Estimates, from a fitted model

Columns: ML-estimated lattice constant a [Å]; ML-estimated thermal conductivity [W/m·K]; ML-estimated Debye temperature [K]; ML-estimated melting point [K]
La6Ni(ZrS7)2 (P6_3), 10.34, 1.01, 290, 1792
AlTl8 (I4/mmm), 5.725, 30.2, 81, 520
Nd3Cd4B4 (I-43m), 7.35, 15.7, 300, 1407
HfCr0.4Al1.6 (P63/mmc), 6.073, 7.2, 380, 1920
CsKO (I-4m2), 4.628, 1.18, 160, 844
Ce2Mn3Al15 (P6_3/mcm), 9.27, 6.5, 450, 1475
ErAgS2 (R-3m), 4.144, 1.24, 220, 1518
BaRb2MnV2O8 (P-3), 5.786, 1.42, 320, 1380
Ba0.5Sr2.5MgNb2O9 (P-3m1), 5.327, 2.08, 480, 2047
Ag0.7Pd0.3 (Fm-3m), 4.422, 281, 250, 1317
PbTi0.1Sn0.9O3 (P4mm), 4.241, 2.52, 330, 1421
Na4Zr2Si3S12 (R-3c), 10.13, 1.18, 270, 1188
EuPd3O4 (Pm-3n), 5.896, 6.0, 350, 1723
V2.76Ir0.24Si (Pm-3n), 6.087, 10.8, 520, 2123
Zr2N2O (P6_3/mmc), 3.829, 9.0, 550, 2610
NiFeNbAl (F-43m), 6.049, 12.2, 380, 1645
Cs2Ni(SeO3)2 (R-3m), 5.859, 1.36, 240, 1066
CsBaF3 (P6_3/mmc), 5.350, 1.40, 210, 1260
ZrIrPb (P-62c), 7.53, 2.91, 220, 1757
Nb6Cs2VCl18 (R-3), 8.95, 1.29, 200, 957
Al67Cu12.3W20.7 (I4/mmm), 3.730, 24.6, 470, 1593
H2Cd(SeO3)2 (R-3m), 7.16, 1.37, 270, 754
Ge2Mo3O5 (P4/mnc), 5.861, 7.0, 400, 1462
Sb0.3As1.7 (R3m), 3.973, 1.74, 250, 850